ZnMgSe (56.25% Zn)/InAlAs (37.5% In) heterojunction, coherently strained to (110)-oriented GaAs; ML-HSE06 + spin-orbit coupling (remark: this method failed a lab check); valence band offset ΔE_v (positive if lower in In0.375Al0.625As): -1.2 eV
ZnCdSe (31.25% Zn)/AlGaSb (87.5% Al) heterojunction, coherently strained to (001)-oriented InP; ML-HSE06 + spin-orbit coupling (remark: this method failed a lab check); valence band offset ΔE_v (positive if lower in Al0.875Ga0.125Sb): -1.4 eV
SiGe (75% Ge)/In0.5Al0.5As0.0625Sb0.9375 heterojunction, coherently strained to (110)-oriented AlAs0.5625Sb0.4375; ML-HSE06 + spin-orbit coupling (remark: this method failed a lab check); valence band offset ΔE_v (positive if lower in In0.5Al0.5As0.0625Sb0.9375): -0.3 eV
Ge/Al0.125Ga0.875As0.9375Sb0.0625 heterojunction, coherently strained to (001)-oriented GaAs; ML-HSE06 + spin-orbit coupling (remark: this method failed a lab check); valence band offset ΔE_v (positive if lower in Al0.125Ga0.875As0.9375Sb0.0625): 0.5 eV
AlSb/In0.0625Al0.9375As0.5625Sb0.4375 heterojunction, coherently strained to (110)-oriented InP; ML-HSE06 + spin-orbit coupling (remark: this method failed a lab check); valence band offset ΔE_v (positive if lower in In0.0625Al0.9375As0.5625Sb0.4375): 0.5 eV
In0.9375Ga0.0625P/In0.125Al0.875As0.9375Sb0.0625 on InAs0.4375P0.5625(001); ML-HSE06 + spin-orbit coupling (remark: this method failed a lab check); valence band offset ΔE_v (positive if lower in In0.125Al0.875As0.9375Sb0.0625): -0.2 eV
In0.0625Al0.75Ga0.1875N/InAlN (18.75% In) heterojunction, coherently strained to (0001)-oriented GaN; ML-HSE06 + spin-orbit coupling (remark: this method failed a lab check); valence band offset ΔE_v (positive if lower in In0.1875Al0.8125N): -0.1 eV
SiGe (75% Ge)/Zn0.375Mg0.625S0.5Se0.3125Te0.1875 heterojunction, coherently strained to (110)-oriented Ge; ML-HSE06 + spin-orbit coupling (remark: this method failed a lab check); valence band offset ΔE_v (positive if lower in Zn0.375Mg0.625S0.5Se0.3125Te0.1875): 1.7 eV